These calculated values have been blurred a little, so none is exact

We ran approximate HSE06 hybrid DFT on the (V_Ga–N_O) defect complex in IGZO (P2/m) (an ordered alloy) (remark: the host may rearrange around N_O–v_Ga(0); the host may rearrange around v_Ga(0); v_Ga can rearrange into a lower defect) and found that its binding energy (positive if they attract) (between neutral defects) is 3.06 eV.
We ran approximate HSE06 hybrid DFT on the (O_F–La_Ca) defect complex in α-calcium fluoride and found that its binding energy (positive if they attract) (La_Ca(+1) + O_F(-1) → La_Ca–O_F(0)) is 1.61 eV.
We ran approximate HSE06 hybrid DFT on Ca on Hf's site next to Lu on Hf's site in monoclinic HfO2 (P21/c) (remark: the host may rearrange around Ca_Hf–Lu_Hf(0); the host may rearrange around Ca_Hf(0)) and found that its binding energy (positive if they attract) (Ca_Hf(0) + Lu_Hf(0) → Ca_Hf–Lu_Hf(0)) is 1.19 eV.
We ran approximate HSE06 hybrid DFT on the (F_i–C_i) defect complex in 4H-silicon carbide (remark: the host may rearrange around C_i–F_i(+3)) and found that its binding energy (positive if they attract) (C_i(+2) + F_i(+1) → C_i–F_i(+3)) is 1.75 eV.
We ran approximate HSE06 hybrid DFT on Si on Ge's site next to interstitial Li in diamond-cubic Ge (Fd-3m) and found that its binding energy (positive if they attract) (between neutral defects) is -0.04 eV.
We ran approximate HSE06 hybrid DFT on the (V_W–Ta_W) defect complex in 2H-tungsten diselenide and found that its binding energy (positive if they attract) (Ta_W(-1) + v_W(0) → Ta_W–v_W(-1)) is 0.56 eV.
We ran approximate HSE06 hybrid DFT on the (Al_Hf–Al_Hf) defect complex in ordered Hf0.5Zr0.5O2 (Pc) (an ordered alloy) (remark: the host may rearrange around Al_Hf–Al_Hf(0)) and found that its binding energy (positive if they attract) (Al_Hf(0) + Al_Hf(0) → Al_Hf–Al_Hf(0)) is 1.38 eV.
We ran approximate HSE06 hybrid DFT on the (V_As–C_As) defect complex in cubic aluminum arsenide and found that its binding energy (positive if they attract) (C_As(-1) + v_As(+3) → C_As–v_As(+2)) is 1.08 eV.
We ran approximate HSE06 hybrid DFT on Si on Zr's site next to Sr on Zr's site in monoclinic ZrO2 (P21/c) (remark: the host may rearrange around Si_Zr–Sr_Zr(0); the host may rearrange around Sr_Zr(0)) and found that its binding energy (positive if they attract) (between neutral defects) is 1.33 eV.
We ran approximate HSE06 hybrid DFT on the (Hf_Si–Hf_Si) defect complex in beta-silicon nitride (P6_3/m) and found that its binding energy (positive if they attract) (Hf_Si(0) + Hf_Si(0) → Hf_Si–Hf_Si(0)) is -0.61 eV.
We ran approximate HSE06 hybrid DFT on the (Be_i–P_N) defect complex in wurtzite gallium(III) nitride (remark: the host may rearrange around P_N–Be_i(0)) and found that its binding energy (positive if they attract) (between neutral defects) is 0.72 eV.
When Y on La's site next to Y on La's site in hexagonal La2O3 (P-3m1) is calculated with approximate HSE06 hybrid DFT, the binding energy (positive if they attract) (between neutral defects) is -0.28 eV.
We ran approximate HSE06 hybrid DFT on the (Ti_Al–C_O) defect complex in alpha-aluminum oxide and found that its binding energy (positive if they attract) (Fermi level at mid-gap) is 1.83 eV.
We ran approximate HSE06 hybrid DFT on the (N_i–Y_Al) defect complex in 2H-aluminum nitride and found that its binding energy (positive if they attract) (Y_Al(0) + N_i(+1) → Y_Al–N_i(+1)) is -0.04 eV.
We ran approximate HSE06 hybrid DFT on the (V_Be–F_O) defect complex in wurtzite beryllia and found that its binding energy (positive if they attract) (F_O(+1) + v_Be(-2) → F_O–v_Be(-1)) is 2.17 eV.
We ran approximate HSE06 hybrid DFT on the (Na_i–B_Si) defect complex in quartz (silicon dioxide) (P3_221) (remark: the host may rearrange around B_Si–Na_i(-2); some electrons of B_Si–Na_i(-2) may be the host's own; the host may rearrange around Na_i(-1)) and found that its binding energy (positive if they attract) (B_Si(-1) + Na_i(-1) → B_Si–Na_i(-2)) is 0.24 eV.
We ran approximate HSE06 hybrid DFT on C on O's site next to F on O's site in bixbyite In2O3 (Ia-3) (remark: C_O–F_O(+7) may not be converged; C_O(+6) may not be converged) and found that its binding energy (positive if they attract) (C_O(+6) + F_O(+1) → C_O–F_O(+7)) is -2.24 eV.
When the (Sb_Ge–Ga_Ge) defect complex in argutite (germania) is calculated with approximate HSE06 hybrid DFT, the binding energy (positive if they attract) (between neutral defects) is 4.54 eV.
We ran approximate HSE06 hybrid DFT on the (V_Y–V_O) defect complex in cubic yttria and found that its binding energy (positive if they attract) (v_O(0) + v_Y(-3) → v_O–v_Y(-3)) is 0.42 eV.
We ran approximate HSE06 hybrid DFT on the (Re_Mo–O_S) defect complex in 2H-molybdenum disulphide (P6_3/mmc) (remark: the donor level of Re_Mo is probably too deep) and found that its binding energy (positive if they attract) (O_S(0) + Re_Mo(0) → O_S–Re_Mo(0)) is -0.26 eV.
We ran approximate HSE06 hybrid DFT on the (Sn_Ga–F_O) defect complex in β-gallium(III) oxide and found that its binding energy (positive if they attract) (F_O(+1) + Sn_Ga(+1) → F_O–Sn_Ga(+2)) is -0.8 eV.
We ran approximate HSE06 hybrid DFT on the (Si_Sc–N_O) defect complex in C-type scandia and found that its binding energy (positive if they attract) (N_O(+2) + Si_Sc(+1) → N_O–Si_Sc(+3)) is 0.67 eV.
When the (Ga_Si–As_Si) defect complex in silicon-I is calculated with approximate HSE06 hybrid DFT, the binding energy (positive if they attract) (As_Si(+1) + Ga_Si(-1) → As_Si–Ga_Si(0)) is 0.36 eV.
When the (V_O–Mg_Ti) defect complex in anatase titania (I4_1/amd) is calculated with approximate HSE06 hybrid DFT, the binding energy (positive if they attract) (Mg_Ti(-2) + v_O(+2) → Mg_Ti–v_O(0)) is 0.49 eV.
When the (Na_Zn–Ag_Zn) defect complex in sphalerite (zinc sulphide) is calculated with approximate HSE06 hybrid DFT, the binding energy (positive if they attract) (Ag_Zn(0) + Na_Zn(-1) → Ag_Zn–Na_Zn(-1)) is 0.03 eV.
We ran approximate HSE06 hybrid DFT on the (Ge_C–Ge_C) defect complex in cubic diamond (carbon) and found that its binding energy (positive if they attract) (Ge_C(0) + Ge_C(0) → Ge_C–Ge_C(0)) is -2.73 eV.
We ran approximate HSE06 hybrid DFT on the (V_N–C_N) defect complex in h-boron nitride (P6_3/mmc) (remark: C_N–v_N(-1) has rearranged away from the named sites) and found that its binding energy (positive if they attract) (C_N(-1) + v_N(0) → C_N–v_N(-1)) is 1.08 eV.
We ran approximate HSE06 hybrid DFT on N on S's site next to a vacancy of W in 2H-WS2 (P63/mmc) (remark: N_S–v_W(-3) may not be converged) and found that its binding energy (positive if they attract) (N_S(-1) + v_W(-2) → N_S–v_W(-3)) is -0.68 eV.
When the (H_i–F_O) defect complex in α-stannous oxide is calculated with approximate HSE06 hybrid DFT, the binding energy (positive if they attract) (Fermi level at the valence band's top) is -0.08 eV.
We ran approximate HSE06 hybrid DFT on the (H_i–Na_Sr) defect complex in tetragonal STO (I4/mcm) (remark: sensitive to the host's soft mode; the perfect host can distort, which the reference lacks) and found that its binding energy (positive if they attract) (Fermi level at the conduction band's bottom) is -0.18 eV.